README: all listed values are machine-learned estimates of what the stated method would give and should not be cited as calculations or measurements. Some random noise has been added.

For reference, the ML-estimated r2SCAN+rVV10 relaxed adhesion energy (work per area to split the interface, minimized over which surface keeps the impurity) for the Cu(001)/CaF2(111) (fluorite type) interface after the addition of titanium at 9.2 atoms per nm² (remark: this method failed a lab check: a work of adhesion's change between two substrates) is about 1.3 J m-2.
Based on ML-estimated r2SCAN+rVV10, the relaxed separation work (lower of the values for leaving the impurity on the film or on the substrate) for Co(0001) bonded to AlN(10-10) (wurtzite type) with 4.1 chlorine atoms per square nanometre in between (remark: this method failed its lab check) is estimated at 0.7 J m-2.
With exchange and correlation described by ML-estimated r2SCAN, the film-substrate work of separation (including relaxation, with the impurity remaining on the surface where it is more stable) for Au(001) bonded to TiSi(110) (FeB type) with 1/2 ML of manganese in between (remark: not checked against measurements) is 2.8 J m-2.
Based on ML-estimated r2SCAN+rVV10, the work of separation (relaxed separated slabs minus the joined interface, per unit area, with the impurity on its preferred side) for the interface between Sb(0001) and TaSi2(10-11) (C40 type) containing 1.3e15 oxygen atoms per square centimetre (remark: this method has passed no lab check, and failed one on pairs that react) is estimated at 0.2 J m-2.
For the relaxed work of adhesion for Cu(111)/Y2O3(110) (bixbyite type) with 1.1e15 magnesium atoms per square centimetre between film and substrate (remark: this method failed a lab check: a work of adhesion's change between two substrates), the ML-estimated r2SCAN+rVV10 value is 1.2 J m-2.
For the Pt(001)/WO3(010) (monoclinic tungsten trioxide type) stack with 3/4 ML of boron between the layers (remark: not checked against measurements), we find the ML-estimated r2SCAN interfacial work of separation to be 1.0 J m-2.
Evaluating the relaxed work of separation (cost per unit area of detaching the film, with the impurity on the more favourable face) for the Sn(100)-on-OsB2(210) (ruthenium diboride type) interface carrying an amount of sulfur equivalent to 1.17 ML (remark: this method has passed no lab check, and failed one on pairs that react) with ML-estimated r2SCAN+rVV10 gives 0.4 J m-2.
Density functional theory with ML-estimated r2SCAN puts the relaxed interfacial work of separation for Pd(001) bonded to MoO2(100) (tugarinovite type) with 3.7e14 oxygen atoms per square centimetre in between (remark: not checked against measurements) at 0.8 J m-2.
In the case of Cd(0001)/B-terminated AlB2(0001) (aluminium diboride type) with carbon at an areal density of 9.2 nm^-2 between film and substrate (remark: this method has passed no lab check, and failed one on pairs that react), the relaxed work of adhesion from ML-estimated r2SCAN+rVV10 is 0.7 J m-2.
For Ba(110) on Zr-terminated ZrB2(0001) (aluminium diboride type) with 2/3 ML of chlorine between them (remark: not checked against measurements), ML-estimated r2SCAN gives the interfacial work of separation (both surfaces relaxed, impurity retained by the one that binds it more strongly) as 0.94 J m-2.
Density functional theory with ML-estimated r2SCAN+rVV10 puts the work of separation after relaxation for Al3Sc(111) on CaF2(111) (fluorite type) with 7.9e14 nitrogen atoms per square centimetre between them (remark: this method failed a lab check: a work of adhesion's change between two substrates) at 1.0 J m-2.
The short answer is that the ML-estimated r2SCAN relaxed separation work (lower of the values for leaving the impurity on the film or on the substrate) for a film of TiN(001) on NbB(010) (CrB type) with 9.6 atoms/nm² of fluorine at the interface (remark: not checked against measurements) is 0.8 J m-2.
The ML-estimated r2SCAN relaxed film-substrate work of separation for TiAl(101) in contact with HfO2(101) (tetragonal zirconia structure) across an interface containing fluorine at 5.6 atoms per nm² (remark: not checked against measurements) is about 0.8 J m-2.
